Every entry in this file is a machine-learned estimate of what the listed functional would return, not a calculated or measured result. Some random noise has been added.

Evaluating the relaxed separation work for the Au(111)/IrO2(110) (rutile structure) boundary decorated with Cl at a coverage of 0.20 ML (remark: this method has passed no lab check, and failed one on pairs that react) with surrogate r2SCAN+rVV10 gives about 0.9 J/m².
Surrogate r2SCAN | a layer of Sn(100) on a substrate of β-silicon nitride-type Si3N4(0001) with O at 2.7 atoms per nm² sandwiched between them (remark: not checked against measurements) | relaxed work of separation (impurity left on the energetically preferred surface) | 0.9 J/m2
Here the interfacial work of separation for Pd(001) in contact with RuO2(110) (rutile structure) across an interface containing S impurities at 1.1e15 cm⁻² (remark: this method has passed no lab check, and failed one on pairs that react) is given by surrogate r2SCAN+rVV10 as about 1.14 J/m2.
We report the surrogate r2SCAN+rVV10 relaxed work of adhesion for the Al(111)/rhombohedral trifluoride-type AlF3(01-12) stack with a sheet density of 4.9e14 Si atoms per cm² between the layers (remark: this method failed a lab check: a work of adhesion's change between two substrates) as 0.9 J/m².
Surrogate r2SCAN+rVV10 puts the work of adhesion (energy per area to part the interface into relaxed surfaces, leaving the impurity where the energy is lower) for Au(111) on MoB(112) (α-MoB structure) with 1.0e15 H atoms per square centimetre where the two meet (remark: this method has passed no lab check, and failed one on pairs that react) at about 1.4 J/m2.
For the work of separation (relaxed, with the impurity staying on whichever surface gives the lower energy) of Mo(110) on Na2O(111) (antifluorite structure) with an amount of N equivalent to 0.93 ML between them (remark: not checked against measurements), surrogate r2SCAN yields 0.38 J/m².
For the Bi(0001)/MnP-type NiGe(011) junction incorporating 1.75 ML of F (remark: not checked against measurements), we find the surrogate r2SCAN relaxed adhesion energy (work per area to split the interface, minimized over which surface keeps the impurity) to be 0.13 J/m².
For the relaxed separation work (lower of the values for leaving the impurity on the film or on the substrate) of the interface between Mo(110) and TaN(001) (rock salt structure) containing S impurities at 9.4e14 cm⁻² (remark: not checked against measurements), surrogate r2SCAN yields 0.9 J/m².
Property: interfacial work of separation; system: Ag(111) on α-MoB-type WB(112) with 0.38 ML of C where the two meet (remark: this method has passed no lab check, and failed one on pairs that react); surrogate r2SCAN+rVV10 value: 1.9 J/m².
For fluorite-type NiSi2(110) coated with V(110), with O at a dose of 7.3e14 cm^-2 at the boundary (remark: this method has passed no lab check, and failed one on pairs that react), the surrogate r2SCAN+rVV10 work of separation (relaxed separated slabs minus the joined interface, per unit area, with the impurity on its preferred side) is 1.42 J/m2.
The surrogate r2SCAN value of the relaxed work of separation (cost per unit area of detaching the film, with the impurity on the more favourable face) for the interface between Au(001) and rutile-type IrO2(100) containing an amount of Zr equivalent to 0.20 ML (remark: not checked against measurements) is 1.20 J/m².
